# Approximate values from a learned model for real and hypothetical materials

1. glassy Ge–As–Te–Se (10 at.% Ge, 7 at.% As, 69 at.% Te and 14 at.% Se): ML-r²SCAN+D3 (remark: a learned potential made the glass) formation energy 0.07 eV/atom
2. glassy Ga–As–Te–Se (7 at.% Ga, 42 at.% As, 32 at.% Te and 19 at.% Se): ML-r²SCAN+D3 (remark: a learned potential made the glass) formation energy -0.01 eV/atom
3. glassy Al0.66Si0.29La0.05Ox: ML-DFT-r2SCAN (remark: a learned potential made the glass) formation energy -3.10 eV/atom
4. glassy Si0.47La0.4Ti0.13Ox: ML-DFT-r2SCAN (remark: a learned potential made the glass) formation energy -3.31 eV/atom
5. glassy AlTaOx (Al:Ta = 97:3): ML-DFT-r2SCAN (remark: a learned potential made the glass) formation energy -3.09 eV/atom
6. glassy Ge–Te–Se (26 at.% Ge, 65 at.% Te and 9 at.% Se): ML-r²SCAN+D3 (remark: a learned potential made the glass) formation energy 0.04 eV/atom
7. glassy Si0.4Al0.3Sc0.3Ox: ML-DFT-r2SCAN (remark: a learned potential made the glass) formation energy -3.19 eV/atom
8. amorphous Si71Al29 oxide: ML-DFT-r2SCAN (remark: a learned potential made the glass) formation energy -2.94 eV/atom
9. amorphous Si48Al45La7 oxynitride with 40% N: ML-DFT-r2SCAN (remark: a learned potential made the glass) formation energy -2.27 eV/atom
10. amorphous Si42Ti41Ta17 oxide: ML-DFT-r2SCAN (remark: a learned potential made the glass) formation energy -2.92 eV/atom
11. glassy Ge–Si–As–Se–S (17 at.% Ge, 8 at.% Si, 48 at.% As, 2 at.% Se and 25 at.% S): ML-r²SCAN+D3 (remark: a learned potential made the glass) formation energy -0.09 eV/atom
12. amorphous Ta44Si40Al16 oxide: ML-DFT-r2SCAN (remark: a learned potential made the glass) formation energy -2.95 eV/atom
13. amorphous Al45Y34Sb21 oxide: ML-DFT-r2SCAN (remark: a learned potential made the glass) formation energy -3.03 eV/atom
14. glassy silicon strontium oxynitride (Si0.9Sr0.1O0.95N0.633): ML-DFT-r2SCAN (remark: a learned potential made the glass) formation energy -2.12 eV/atom
15. glassy silicon aluminum tantalum oxynitride (Si0.77Al0.19Ta0.04O1.003N0.615): ML-DFT-r2SCAN (remark: a learned potential made the glass) formation energy -2.14 eV/atom
16. glassy Ga–S (19 at.% Ga and 81 at.% S): ML-r²SCAN+D3 (remark: a learned potential made the glass) formation energy -0.20 eV/atom
17. amorphous Si61Sr39 oxide: ML-DFT-r2SCAN (remark: a learned potential made the glass) formation energy -3.10 eV/atom
18. amorphous Ge22Sb12S66: ML-r²SCAN+D3 (remark: a learned potential made the glass) formation energy -0.25 eV/atom
19. amorphous Ge55Si10Sb12Se23: ML-r²SCAN+D3 (remark: a learned potential made the glass) formation energy -0.04 eV/atom
20. amorphous Al42Si38Ta14Ti6 oxide: ML-DFT-r2SCAN (remark: a learned potential made the glass) formation energy -3.00 eV/atom
21. amorphous As33Sb7Te60: ML-r²SCAN+D3 (remark: a learned potential made the glass) formation energy 0.11 eV/atom
22. glassy silicon yttrium oxynitride (Si0.89Y0.11O1.14N0.537): ML-DFT-r2SCAN (remark: a learned potential made the glass) formation energy -2.31 eV/atom
23. glassy Si–As–Sb–Te–Se (19 at.% Si, 13 at.% As, 10 at.% Sb, 52 at.% Te and 6 at.% Se): ML-r²SCAN+D3 (remark: a learned potential made the glass) formation energy 0.01 eV/atom
24. amorphous Si77Sc16La7 oxide: ML-DFT-r2SCAN (remark: a learned potential made the glass) formation energy -3.07 eV/atom